Estimates for ideal, clean interfaces

When the Ca-ended CaZrO3(010)–Sc(0001) interface is calculated with ML-predicted r2SCAN+rVV10 (remark: this method failed a lab check: a work of adhesion's change between two substrates), the work of separation is 1.62 J/m^2. We ran ML-predicted r2SCAN+rVV10 on orthorhombic BiF3(101)/tetragonal BaMoO4(112) and found that its work of separation is 0.81 J/m^2. We ran ML-predicted r2SCAN+rVV10 on CsCl-type LiTl(110)/orthorhombic Cu2SnTe3(010) and found that its work of separation is 0.87 J/m^2. When monoclinic As2Se3(010)/pyrite-type PtAs2(110) is calculated with ML-predicted r2SCAN+rVV10, the work of separation is 0.6 J/m^2. We ran ML-predicted r2SCAN+rVV10 on hexagonal Ti2GaC(0001)/cubic SrO(100) (remark: this method failed a lab check: work of separation) and found that its work of separation is 0.89 J/m^2. We ran ML-predicted r2SCAN+rVV10 on Fm-3m Ir(111) on Im-3m W(100) and found that its work of separation is 6.19 J/m^2. When hexagonal CaAgAs(0001)/trigonal La2O2S(0001) is calculated with ML-predicted r2SCAN+rVV10, the work of separation is 0.72 J/m^2. When P4132 Nb3Al2C(110) on Imm2 Cu2GeTe3(010) is calculated with ML-predicted r2SCAN+rVV10, the work of separation is 2.28 J/m^2. When Fm-3m LaS(100) on I41/amd YSi2(001) is calculated with ML-predicted r2SCAN+rVV10, the work of separation is 1.87 J/m^2. We ran ML-predicted r2SCAN+rVV10 on bcc Mo(110)/tetragonal Ni3P(100) and found that its work of separation is 4.34 J/m^2. We ran ML-predicted r2SCAN+rVV10 on P6/mmm ScB2(11-20) on Fd-3m C(111) (remark: this method failed a lab check: work of separation) and found that its work of separation is 5.14 J/m^2. We ran ML-predicted r2SCAN+rVV10 on P-3m1 Zr5Te6(11-20) on Pmn21 AgCd2GaS4(100) (remark: this method failed a lab check: work of separation) and found that its work of separation is 1.42 J/m^2. We ran ML-predicted r2SCAN+rVV10 on cubic ZrRh3(111)/rhombohedral La4Ti3O12(01-12) (remark: this method failed a lab check: work of separation) and found that its work of separation is 1.96 J/m^2. We ran ML-predicted r2SCAN+rVV10 on fcc Cu(100)/chalcopyrite CaGeN2(001) (remark: this method failed a lab check: work of separation) and found that its work of separation is 1.9 J/m^2. We ran ML-predicted r2SCAN+rVV10 on the C-ended Ti3AlC(111)–La(111) interface (remark: this method has passed no lab check, and failed one on pairs that react) and found that its work of separation is 3.03 J/m^2. We ran ML-predicted r2SCAN+rVV10 on bcc Cr(110)/orthorhombic Ag5SbS4(110) (remark: this method failed a lab check: work of separation) and found that its work of separation is 2.47 J/m^2.